{"compound": "NaLiSeO4", "space_group": "I-4", "system": "(116) surface", "method": "ML-r²SCAN", "ionization energy [eV]": 7.37}